- In0.25Al0.375Ga0.375P/GaAs0.1875P0.8125 on GaP(001): ML-HSE06 with spin–orbit coupling (remark: this method failed a lab check) Ev(In0.25Al0.375Ga0.375P) - Ev(GaAs0.1875P0.8125) -0.3 eV
- In0.625Ga0.375As0.875P0.125/Al0.25Ga0.75As0.625Sb0.375 heterostructure, coherently strained to (001)-oriented GaAs: ML-HSE06 with spin–orbit coupling (remark: this method failed a lab check) Ev(In0.625Ga0.375As0.875P0.125) - Ev(Al0.25Ga0.75As0.625Sb0.375) -0.3 eV
- Si1−xGex (x = 0.5625)/Si1−xGex (x = 0.40625) heterostructure, coherently strained to (110)-oriented GaAs: ML-HSE06 with spin–orbit coupling (remark: this method failed a lab check) Ev(Si0.4375Ge0.5625) - Ev(Si0.59375Ge0.40625) 0.1 eV
- GaAs1−xPx (x = 0.875)/AlxGa1−xAs (x = 0.375) heterostructure, coherently strained to (001)-oriented GaAs: ML-HSE06 with spin–orbit coupling (remark: this method failed a lab check) Ev(GaAs0.125P0.875) - Ev(Al0.375Ga0.625As) 0.0 eV
- InxAl1−xAs (x = 0.4375)/InxGa1−xAs (x = 0.5625) heterostructure, coherently strained to (001)-oriented GaAs: ML-HSE06 with spin–orbit coupling (remark: this method failed a lab check) Ev(In0.4375Al0.5625As) - Ev(In0.5625Ga0.4375As) -0.4 eV
- In0.125Al0.4375Ga0.4375N/AlN heterostructure, coherently strained to (0001)-oriented InN: ML-HSE06 with spin–orbit coupling (remark: this method failed a lab check) Ev(In0.125Al0.4375Ga0.4375N) - Ev(AlN) 0.3 eV
- CdxMg1−xTe (x = 0.3125)/CdxMg1−xTe (x = 0.625) heterostructure, coherently strained to (001)-oriented Hg0.625Mg0.375Te: ML-HSE06 with spin–orbit coupling (remark: this method failed a lab check) Ev(Cd0.3125Mg0.6875Te) - Ev(Cd0.625Mg0.375Te) -0.2 eV
- In0.1875Ga0.8125As0.875P0.125/AlP heterostructure, coherently strained to (001)-oriented In0.0625Ga0.9375As: ML-HSE06 with spin–orbit coupling (remark: this method failed a lab check) Ev(In0.1875Ga0.8125As0.875P0.125) - Ev(AlP) 0.9 eV
- Al0.1875Ga0.8125As0.3125Sb0.6875/Al0.4375Ga0.5625As0.5Sb0.5 heterostructure, coherently strained to (001)-oriented InP: ML-HSE06 with spin–orbit coupling (remark: this method failed a lab check) Ev(Al0.1875Ga0.8125As0.3125Sb0.6875) - Ev(Al0.4375Ga0.5625As0.5Sb0.5) 0.3 eV
- Al0.8125Ga0.1875As/GaAs on In0.25Ga0.75As(110): ML-HSE06 with spin–orbit coupling (remark: this method failed a lab check) Ev(Al0.8125Ga0.1875As) - Ev(GaAs) -0.5 eV
- In0.1875Al0.5625Ga0.25As/GaAs1−xSbx (x = 0.5625) heterostructure, coherently strained to (001)-oriented InP: ML-HSE06 with spin–orbit coupling (remark: this method failed a lab check) Ev(In0.1875Al0.5625Ga0.25As) - Ev(GaAs0.4375Sb0.5625) -0.7 eV
- InAs1−xPx (x = 0.8125)/Hg0.1875Cd0.5Mg0.3125S heterostructure, coherently strained to (001)-oriented In0.6875Al0.3125As: ML-HSE06 with spin–orbit coupling (remark: this method failed a lab check) Ev(InAs0.1875P0.8125) - Ev(Hg0.1875Cd0.5Mg0.3125S) 1.0 eV
- AlxGa1−xAs (x = 0.4375)/InxGa1−xP (x = 0.5) heterostructure, coherently strained to (001)-oriented Al0.75Ga0.25P: ML-HSE06 with spin–orbit coupling (remark: this method failed a lab check) Ev(Al0.4375Ga0.5625As) - Ev(In0.5Ga0.5P) 0.3 eV
- InxGa1−xAs (x = 0.6875)/In0.125Al0.875As0.5Sb0.5 heterostructure, coherently strained to (110)-oriented InP: ML-HSE06 with spin–orbit coupling (remark: this method failed a lab check) Ev(In0.6875Ga0.3125As) - Ev(In0.125Al0.875As0.5Sb0.5) 0.0 eV
- In0.5625Al0.1875Ga0.25As0.625P0.375/MgSe heterostructure, coherently strained to (001)-oriented InP: ML-HSE06 with spin–orbit coupling (remark: this method failed a lab check) Ev(In0.5625Al0.1875Ga0.25As0.625P0.375) - Ev(MgSe) 1.6 eV
- InxAl1−xP (x = 0.125)/InxGa1−xP (x = 0.3125) heterostructure, coherently strained to (001)-oriented Si0.5Ge0.5: ML-HSE06 with spin–orbit coupling (remark: this method failed a lab check) Ev(In0.125Al0.875P) - Ev(In0.3125Ga0.6875P) -0.5 eV
- GaAs0.5Sb0.5/Cd0.5625Mg0.4375S0.5625Se0.4375 on InP(001): ML-HSE06 with spin–orbit coupling (remark: this method failed a lab check) Ev(GaAs0.5Sb0.5) - Ev(Cd0.5625Mg0.4375S0.5625Se0.4375) 1.9 eV
- GaAs1−xSbx (x = 0.3125)/InxGa1−xAs (x = 0.1875) heterostructure, coherently strained to (001)-oriented AlP: ML-HSE06 with spin–orbit coupling (remark: this method failed a lab check) Ev(GaAs0.6875Sb0.3125) - Ev(In0.1875Ga0.8125As) 0.4 eV
- AlxGa1−xP (x = 0.1875)/In0.75Ga0.25As0.0625P0.9375 heterostructure, coherently strained to (001)-oriented GaAs: ML-HSE06 with spin–orbit coupling (remark: this method failed a lab check) Ev(Al0.1875Ga0.8125P) - Ev(In0.75Ga0.25As0.0625P0.9375) -0.1 eV
- In0.375Al0.1875Ga0.4375As0.5625Sb0.4375/InP heterostructure, coherently strained to (001)-oriented In0.375Al0.625As: ML-HSE06 with spin–orbit coupling (remark: this method failed a lab check) Ev(In0.375Al0.1875Ga0.4375As0.5625Sb0.4375) - Ev(InP) 0.9 eV
- InxAl1−xAs (x = 0.6875)/GaAs1−xSbx (x = 0.375) heterostructure, coherently strained to (001)-oriented InAs: ML-HSE06 with spin–orbit coupling (remark: this method failed a lab check) Ev(In0.6875Al0.3125As) - Ev(GaAs0.625Sb0.375) -0.5 eV
- AlxGa1−xSb (x = 0.5)/Hg0.125Zn0.875S0.375Te0.625 heterostructure, coherently strained to (001)-oriented InP: ML-HSE06 with spin–orbit coupling (remark: this method failed a lab check) Ev(Al0.5Ga0.5Sb) - Ev(Hg0.125Zn0.875S0.375Te0.625) 0.9 eV
- In0.8125Ga0.1875P/AlSb on InAs(001): ML-HSE06 with spin–orbit coupling (remark: this method failed a lab check) Ev(In0.8125Ga0.1875P) - Ev(AlSb) -0.4 eV
- GaAs1−xSbx (x = 0.875)/In0.625Ga0.375As0.75Sb0.25 heterostructure, coherently strained to (001)-oriented InAs: ML-HSE06 with spin–orbit coupling (remark: this method failed a lab check) Ev(GaAs0.125Sb0.875) - Ev(In0.625Ga0.375As0.75Sb0.25) 0.3 eV
- InAs0.8125P0.1875/InAs on ZnSe0.125Te0.875(001): ML-HSE06 with spin–orbit coupling (remark: this method failed a lab check) Ev(InAs0.8125P0.1875) - Ev(InAs) -0.1 eV
- CdSe/ZnSe1−xTex (x = 0.1875) heterostructure, coherently strained to (001)-oriented InP: ML-HSE06 with spin–orbit coupling (remark: this method failed a lab check) Ev(CdSe) - Ev(ZnSe0.8125Te0.1875) -0.3 eV
- InxGa1−xSb (x = 0.5)/In0.1875Al0.8125As0.5Sb0.5 heterostructure, coherently strained to (001)-oriented InAs: ML-HSE06 with spin–orbit coupling (remark: this method failed a lab check) Ev(In0.5Ga0.5Sb) - Ev(In0.1875Al0.8125As0.5Sb0.5) 0.8 eV
- Hg0.125Zn0.4375Cd0.4375S0.4375Te0.5625/Zn0.375Cd0.25Mg0.375Se0.875Te0.125 on InP(001): ML-HSE06 with spin–orbit coupling (remark: this method failed a lab check) Ev(Hg0.125Zn0.4375Cd0.4375S0.4375Te0.5625) - Ev(Zn0.375Cd0.25Mg0.375Se0.875Te0.125) 0.7 eV
- ZnxCd1−xSe (x = 0.5625)/InxAl1−xAs (x = 0.4375) heterostructure, coherently strained to (001)-oriented GaAs: ML-HSE06 with spin–orbit coupling (remark: this method failed a lab check) Ev(Zn0.5625Cd0.4375Se) - Ev(In0.4375Al0.5625As) -0.6 eV
- Cd0.25Mg0.75S0.4375Se0.5625/Al0.4375Ga0.5625As0.3125Sb0.6875 heterostructure, coherently strained to (110)-oriented InAs: ML-HSE06 with spin–orbit coupling (remark: this method failed a lab check) Ev(Cd0.25Mg0.75S0.4375Se0.5625) - Ev(Al0.4375Ga0.5625As0.3125Sb0.6875) -2.0 eV
- Hg0.1875Zn0.8125S0.9375Se0.0625/In0.5Ga0.5As0.3125P0.6875 heterostructure, coherently strained to (001)-oriented GaAs: ML-HSE06 with spin–orbit coupling (remark: this method failed a lab check) Ev(Hg0.1875Zn0.8125S0.9375Se0.0625) - Ev(In0.5Ga0.5As0.3125P0.6875) -0.9 eV
- In0.25Ga0.75N/In0.0625Al0.9375N on Al0.8125Ga0.1875N(0001): ML-HSE06 with spin–orbit coupling (remark: this method failed a lab check) Ev(In0.25Ga0.75N) - Ev(In0.0625Al0.9375N) 1.0 eV